crystal	space group	theory	bulk modulus B [GPa]
Tb<sub>2</sub>Be<sub>2</sub>GeO<sub>7</sub>	P-42<sub>1</sub>m, no. 113	ML-r2SCAN	166
PdAl<sub>7</sub>W<sub>12</sub>O<sub>48</sub>	P1, no. 1	ML-r2SCAN	38
Ba<sub>6</sub>Ag<sub>5</sub>	Immm, no. 71	ML-r2SCAN	21
Ca<sub>4</sub>YIn<sub>5</sub>	P4/mmm, no. 123	ML-r2SCAN	42
SrNi2Ga2	I4/mmm	ML-r2SCAN	67
Ir<sub>8</sub>H<sub>4</sub>ClTa<sub>2</sub>OTl	P2<sub>1</sub>/c, no. 14	ML-r²SCAN+rVV10	86
CaLu<sub>3</sub>Pd<sub>3</sub>Se<sub>7</sub>	Fm-3m, no. 225	ML-r²SCAN+rVV10	73
Cr<sub>5</sub>Ga<sub>2</sub>Ni<sub>20</sub>Ge<sub>3</sub>	P6<sub>3</sub>/mcm, no. 193	ML-r2SCAN	188
LiBiOSe	P4/nmm, no. 129	ML-r2SCAN	57
HfTaSi	Ima2	ML-r2SCAN	184
CuRuZrO<sub>6</sub>	P-31c, no. 163	ML-r2SCAN	138
Sc<sub>2</sub>FeSn<sub>4</sub>	I4/mmm, no. 139	ML-r2SCAN	71